ML-DFT (r2SCAN) gives V₄CuGeN₂ in P6̄m2 a ρ(300 K) of 50 μΩ·cm.

ML-DFT (r2SCAN) gives MgIr₂Sn in Fm3̄m a ρ(300 K) of 8.1 μΩ·cm.

ML-DFT (r2SCAN) predicts that Au3Ge2Bi2 in C2/m has a ρ(300 K) of 38.2 μΩ·cm.

ML-DFT (PBEsol) gives Sb8Se3O3 in P21/m a ρ(300 K) of 91 μΩ·cm.

ML-DFT (r2SCAN) gives Pt₂Sn in I4/mmm a ρ(300 K) of 5.9 μΩ·cm.

ML-DFT (r2SCAN) gives DyNiSn in Pnma a ρ(300 K) of 37.5 μΩ·cm.

ML-DFT (PBEsol) predicts that Dy₂TiN₂ in Immm has a ρ(300 K) of 32.2 μΩ·cm.

ML-DFT (r2SCAN) predicts that InGaO₂ in R3̄m has a ρ(300 K) of 13.7 μΩ·cm.

ML-PBEsol + SOC predicts that Ag₃SbSe₄ in I4̄2m has a ρ(300 K) of 87 μΩ·cm.

ML-DFT (r2SCAN) gives NaPt₃B in P6/mmm a ρ(300 K) of 7.8 μΩ·cm.

ML-DFT (r2SCAN) gives V₆PdN₅ in P6̄2m a ρ(300 K) of 28.8 μΩ·cm.

ML-DFT (r2SCAN) gives W₂NiBi₂ in P6₃/mmc a ρ(300 K) of 44.6 μΩ·cm.

ML-DFT (r2SCAN) gives Cu₂GaSe₃ in Imm2 a ρ(300 K) of 36.2 μΩ·cm.

ML-DFT (r2SCAN) predicts that Ti₂FeSi₂ in C2/m has a ρ(300 K) of 74 μΩ·cm.

ML-DFT (PBEsol) gives PdRu₃ in P6̄m2 a ρ(300 K) of 11.3 μΩ·cm.

ML-DFT (r2SCAN) predicts that Ca₂Ti₁₄Nb₇ZnMo₇Pd in I4̄ has a ρ(300 K) of 127 μΩ·cm.

ML-DFT (r2SCAN) predicts that Mn₉BiN₂O₆ in R3̄m has a ρ(300 K) of 82 μΩ·cm.

ML-DFT (r2SCAN) gives Ta₄C₃ in C2/m a ρ(300 K) of 29.6 μΩ·cm.

ML-DFT (r2SCAN) gives ThMn₁₂ in I4̄m2 a ρ(300 K) of 129 μΩ·cm.

ML-DFT (PBEsol) gives Hf₉Zr₅ZnGeC₆ in P4/mmm a ρ(300 K) of 39.2 μΩ·cm.

ML-DFT (r2SCAN) gives WMo₂N₃ in P4₂/mmc a ρ(300 K) of 20.6 μΩ·cm.

ML-DFT (r2SCAN) predicts that Rh₃PdAl₄ in Im3̄m has a ρ(300 K) of 11.1 μΩ·cm.

ML-DFT (r2SCAN) predicts that Ta₆FeGa₂ in P6̄2m has a ρ(300 K) of 47 μΩ·cm.

ML-DFT (r2SCAN) gives Hf₆Ni₂NC₆ in R3̄m a ρ(300 K) of 42.8 μΩ·cm.

ML-DFT (r2SCAN) predicts that Au₃In₂Ga in Cmcm has a ρ(300 K) of 14.5 μΩ·cm.

ML-DFT (r2SCAN) gives Mg₂Rh₂Co in Immm a ρ(300 K) of 11.9 μΩ·cm.

ML-DFT (r2SCAN) gives RuRhB2 in P-6m2 a ρ(300 K) of 9.3 μΩ·cm.

ML-DFT (PBEsol) predicts that OsP in P6̄m2 has a ρ(300 K) of 19.6 μΩ·cm.

ML-DFT (r2SCAN) predicts that Sr3Zr3Al2In6 in Cm has a ρ(300 K) of 79 μΩ·cm.

ML-DFT (r2SCAN) predicts that BaPtAg in Pnma has a ρ(300 K) of 25.6 μΩ·cm.

ML-PBEsol + SOC predicts that Cu₃ZnS₈ in Fddd has a ρ(300 K) of 53 μΩ·cm.

ML-DFT (PBEsol) gives Co2LaZn in Fm-3m a ρ(300 K) of 55 μΩ·cm.